Approximate values from a learned model for known or invented materials (not simulated directly).

Crystal; Symmetry; Theory; Remark; Result
In0.4375Al0.125Ga0.4375As/In0.375Al0.625As0.75P0.25 heterojunction on InP(001); -; ML-HSE06+SOC; this method failed a lab check; valence band offset Ev(In0.4375Al0.125Ga0.4375As) − Ev(In0.375Al0.625As0.75P0.25) 0.28 eV
Sb2Te2O11; P-1, #2; ML-HSEsol; -; electronic dielectric constant 3.72